At the ML-r2SCANh level, Mg<sub>31</sub>Ti<sub>8</sub>SnN<sub>32</sub> (P1, triclinic) shows an estimated VBM–CBM gap of 1.60 eV. According to ML-HSE06 + SOC, Si0.59375Ge0.40625/Si0.78125Ge0.21875 on Si0.25Ge0.75(110) (remark: this method failed a lab check) has a VBO (first layer relative to the second layer) of 0.10 eV. According to ML-HSE06, Ni<sub>2</sub>ScSbO<sub>6</sub> (R3, rhombohedral) has an estimated VBM–CBM gap of 4.42 eV. At the ML-r2SCAN+rVV10 level, the interface between Ga (010) and BaF<sub>2</sub> (111) (remark: this method failed a lab check) shows a work of separation of 0.38 J/m². At the ML-r2SCAN level, ZrTiGeBi<sub>2</sub>SeO<sub>12</sub> (P4, tetragonal) shows an estimated VBM–CBM gap of 2.42 eV. According to ML-HSE06, on the structure from r2SCAN+U, Mg<sub>9</sub>Ni<sub>5</sub>O<sub>15</sub> (P2<sub>1</sub>/m, monoclinic) has a high-frequency dielectric constant of 4.32. According to ML-r2SCAN+rVV10, the AlTiSe<sub>3</sub> (230) surface (Pmn2<sub>1</sub>, orthorhombic) has an E<sub>vac</sub> − E<sub>F</sub> of 5.02 eV. According to ML-r2SCAN, SrAg<sub>3</sub>InSe<sub>4</sub> (Pca2<sub>1</sub>, orthorhombic) has an estimated VBM–CBM gap of 0.79 eV. At the ML-r2SCAN+rVV10 with HSE06 band edges level, ZrNCl monolayer contacted by Pb (111) (remark: this method failed a lab check) shows a Schottky barrier to the conduction band of 0.14 eV. At the ML-r2SCAN+rVV10 level, amorphous 67.5SiO<sub>2</sub>-18.5B<sub>2</sub>O<sub>3</sub>-8.9Na<sub>2</sub>O-5.1TiO<sub>2</sub> (mol%) (remark: a learned potential made the glass) shows an elastic modulus of 46.3 GPa. According to ML-r2SCAN, a ZrRu<sub>2</sub> contact on c-BN (001) has an areal energy density of the interface of 3.18 J/m². At the ML-r2SCAN+rVV10 with HSE06 band edges level, carbon at the antimony position (CSb) in BiSbSe<sub>3</sub> (Pnma, orthorhombic) (remark: further charges may be stable) shows an ε(0/-) − E<sub>v</sub> of 0.31 eV. At the ML-r2SCAN level, Sc2GaP (P-3) shows an estimated VBM–CBM gap of 0.00 eV. According to ML-r2SCAN+rVV10 with HSE06 band edges, the cubic ScPt<sub>3</sub> (100)/hexagonal GaN (11-20) contact (remark: this method failed a lab check) has a Schottky barrier to the conduction band of 1.34 eV. At the ML-r2SCAN+rVV10 level, Ba<sub>2</sub>Cu<sub>2</sub>ZrS<sub>5</sub> (P422, tetragonal) shows a rigidity modulus of 32.0 GPa. At the ML-r2SCAN+rVV10 with HSE06 band edges level, Sn on Cd's site in MgHg2CdTe4 (I-42m) (remark: further charges may be stable) shows an ε(+/0) − E<sub>v</sub> of 0.85 eV. According to ML-r2SCAN, a largely disordered Al<sub>3</sub>Mg electrode on ZrO<sub>2</sub>, interfacial oxygen 4.5 nm⁻² (remark: a learned potential made the glass) has a work of adhesion W<sub>ad</sub> for rigid separation of 3.41 J/m². According to ML-r2SCAN, the Ba<sub>3</sub>MoN<sub>4</sub> (001) surface (Pbca, orthorhombic) has a surface energy of 0.54 J/m². At the ML-r2SCAN level, Y3GaSi3 (Imm2) shows an intrinsic resistivity at 300 K of 32.2 micro-ohm cm. At the ML-r2SCANh level, AgRu<sub>15</sub>Zr<sub>16</sub>O<sub>48</sub> (R3, rhombohedral) shows a ΔH<sub>f</sub> of -2.49 eV atom⁻¹. At the ML-r2SCAN level, a Ni<sub>2</sub>Si contact on diamond (100) shows an areal energy density of the interface of 4.04 J/m². According to ML-r2SCAN, Mn<sub>4</sub>Ga<sub>4</sub>CuSi<sub>3</sub> (P1, triclinic) has an estimated VBM–CBM gap of 0.00 eV. According to ML-r2SCAN, BaSiV<sub>2</sub>O<sub>8</sub> (C2/m, monoclinic) has a high-frequency dielectric constant of 3.52. According to ML-r2SCAN+rVV10, the Rb<sub>2</sub>PtBr<sub>6</sub> (331) surface (Fm-3m, cubic) (from the bulk band edges) has a valence band maximum below the vacuum level of 6.67 eV. According to ML-r2SCAN, amorphous Ge<sub>27</sub>Te<sub>43</sub>S<sub>30</sub> (remark: a learned potential made the glass) has an ε<sub>s</sub> of 15.3. At the ML-r2SCAN+U+rVV10 level, Li<sub>11</sub>Ti<sub>6</sub>O<sub>18</sub> (P2<sub>1</sub>/m, monoclinic) shows an estimated VBM–CBM gap of 0.65 eV. According to ML-r2SCAN, Gd<sub>3</sub>V<sub>7</sub>Zr<sub>2</sub> (P6<sub>3</sub>/mmc, hexagonal) has a compression modulus of 77 GPa. At the ML-HSE06 + SOC level, In0.25Ga0.75N/Al0.125Ga0.875N on Al0.5625Ga0.4375N(0001) (remark: this method failed a lab check) shows a CBO (second layer relative to the first layer) of 0.86 eV. According to ML-r2SCAN, AgBSe<sub>2</sub> (P2<sub>1</sub>, monoclinic) has a conduction-band effective mass of 0.82 m_0. At the ML-r2SCAN with HSE06 band edges level, a ZrW<sub>2</sub> contact on Si (111), with segregated Zn (remark: this method failed a lab check) shows a Schottky barrier to the conduction band of 0.40 eV. According to ML-r2SCAN+rVV10, C<sub>12</sub>H<sub>8</sub>Cu<sub>2</sub>N<sub>4</sub>O<sub>3</sub> (P2/c, monoclinic) has a hole effective mass of 5.6 m_0. According to ML-r2SCAN, Ba4Sc2Pt2O11 (P4/mmm) has a ΔH<sub>f</sub> of -2.58 eV atom⁻¹.